Neural-network predictions for possibly hypothetical materials (not calculations).

LaPtIn (P-62m) by ML-r2SCAN -> electron-phonon resistivity at 300 K 65 micro-ohm cm
Ca3SnPd4 (Pm) by ML-r2SCAN -> electron-phonon resistivity at 300 K 20 micro-ohm cm
CaIrPd3 (P4/mbm) by ML-PBEsol with spin–orbit coupling -> electron-phonon resistivity at 300 K 31 micro-ohm cm
Ir3Zn (R-3m) by ML-PBEsol with spin–orbit coupling -> electron-phonon resistivity at 300 K 13 micro-ohm cm
ScTlBiTe (R-3m) by ML-PBEsol with spin–orbit coupling -> electron-phonon resistivity at 300 K 69 micro-ohm cm
Y4Hf2TaWCo8 (P4/mmm) by ML-r2SCAN -> electron-phonon resistivity at 300 K 33 micro-ohm cm
Hf8CN4 (R-3m) by ML-r2SCAN -> electron-phonon resistivity at 300 K 56 micro-ohm cm
Ni3Ge (P63/mmc) by ML-PBEsol -> electron-phonon resistivity at 300 K 12 micro-ohm cm
HfFeRh2 (Fm-3m) by ML-r2SCAN -> electron-phonon resistivity at 300 K 20 micro-ohm cm
Sr10P20Rh7Au21 (P1) by ML-PBEsol -> electron-phonon resistivity at 300 K 117 micro-ohm cm
YNi2Ga5 (Immm) by ML-r2SCAN -> electron-phonon resistivity at 300 K 15 micro-ohm cm
Y4ScTe3 (Pm-3m) by ML-PBEsol -> electron-phonon resistivity at 300 K 57 micro-ohm cm
ZnSi2Ni2Pd9Pt7 (I4/mmm) by ML-r2SCAN -> electron-phonon resistivity at 300 K 18 micro-ohm cm
ZrRu (P1) by ML-r2SCAN -> electron-phonon resistivity at 300 K 24 micro-ohm cm
BaCuIn2 (Cmcm) by ML-r2SCAN -> electron-phonon resistivity at 300 K 34 micro-ohm cm
RuPd (Pnma) by ML-r2SCAN -> electron-phonon resistivity at 300 K 20 micro-ohm cm